Machine-learning estimates, not calculations

Calculations on orthorhombic LiC(011) covered by NaCl-type NaI(100) with ML-r2SCAN+rVV10 yield a separation work of 0.27 J/m^2.
Calculations on hexagonal GaN(10-10) covered by orthorhombic Cu2SnTe3(010) with ML-r2SCAN+rVV10 (remark: this method failed a lab check: work of separation) yield a separation work of 0.59 J/m^2.
Calculations on tetragonal CuAl2(101) covered by tetragonal Sn(110) with ML-r2SCAN+rVV10 yield a separation work of 1.64 J/m^2.
With ML-r2SCAN+rVV10, we obtain for α-CaF2(110) covered by wurtzite-derived Zn2PN3(100) a separation work of 0.84 J/m^2.
With ML-r2SCAN+rVV10, we obtain for P63/mmc La(0001) on Cmcm Zr3AlN(001) a separation work of 2.25 J/m^2.
Calculations on B2 NdHg(110) covered by tetragonal TaRu(101) with ML-r2SCAN+rVV10 yield a separation work of 2.88 J/m^2.
With ML-r2SCAN+rVV10, we obtain for P4/mmm NbIr(110) on I-4 ZnIn2Se4(001) (remark: this method failed a lab check: work of separation) a separation work of 2.68 J/m^2.
With ML-r2SCAN+rVV10, we obtain for Fe2P-type Pd2Si(10-10) covered by pyrochlore Bi2Ir2O7(111) a separation work of 2.46 J/m^2.
With ML-r2SCAN+rVV10, we obtain for P-3m1 PtSe2(0001) on C2/c BiO2(100) (remark: this method failed a lab check: work of separation) a separation work of 0.25 J/m^2.
Calculations on hexagonal Nb2GaC(10-10) covered by face-centered cubic Al(100) with ML-r2SCAN+rVV10 yield a separation work of 2.01 J/m^2.
Calculations on MgCu2-type HfMo2(110) covered by tetragonal Sn(110) with ML-r2SCAN+rVV10 yield a separation work of 3.27 J/m^2.
With ML-r2SCAN+rVV10, we obtain for tetragonal Mo5Ge3(101) covered by MgCu2-type NdPt2(111) a separation work of 3.54 J/m^2.
With ML-r2SCAN+rVV10, we obtain for Pm-3m FeRh(100) on P4/mmm NbRu(111) a separation work of 4.5 J/m^2.
Calculations on trigonal SrMg2N2(0001) covered by body-centered cubic Nb(110) with ML-r2SCAN+rVV10 (remark: this method failed a lab check: work of separation) yield a separation work of 1.66 J/m^2.
Calculations on cubic C(100) covered by cubic TiIr3(100) with ML-r2SCAN+rVV10 (remark: this method failed a lab check: work of separation) yield a separation work of 6.08 J/m^2.
With ML-r2SCAN+rVV10, we obtain for Fm-3m Rh(100) on Pm-3m NbIr3(110) a separation work of 5.65 J/m^2.
With ML-r2SCAN+rVV10, we obtain for I41/amd YSi2(101) on I4/mcm Co2B(101) a separation work of 4.27 J/m^2.
With ML-r2SCAN+rVV10, we obtain for tetragonal Cu2CdGeSe4(001) covered by trigonal MgI2(01-11) a separation work of 0.27 J/m^2.
With ML-r2SCAN+rVV10, we obtain for Pm-3m TmTl(110) on Pm-3n W(100) a separation work of 3.31 J/m^2.
With ML-r2SCAN+rVV10, we obtain for the TiN(001)–rock salt-structured TiC(001) interface (remark: this method has passed no lab check, and failed one on pairs that react) an ideal work of separation (W_sep) of 1.36 J/m^2.
With ML-r2SCAN+rVV10, we obtain for monoclinic CuNbO3(110) covered by TaN(10-10) (P-6m2) (remark: this method failed a lab check: work of separation) a separation work of 1.54 J/m^2.
Calculations on cubic Ar(100) covered by tetragonal Hf3Ge2(100) with ML-r2SCAN+rVV10 (remark: this method failed a lab check: work of separation) yield a separation work of 0.2 J/m^2.
With ML-r2SCAN+rVV10, we obtain for Pm-3m ThRh3(100) on Pnma SrSnO3(101) (remark: this method failed a lab check: work of separation) a separation work of 3.51 J/m^2.
With ML-r2SCAN+rVV10, we obtain for orthorhombic InPO4(011) covered by rhombohedral LaAlO3(01-12) a separation work of 1.73 J/m^2.